compound; theory; remark; hole barrier from the first layer into the second [eV]
NaTa0.75Sb0.25O3/KTaO3 interface, pseudomorphic on SrTiO3(001); an ML model of a dielectric-dependent hybrid with spin–orbit coupling; this method failed a lab check; -0.25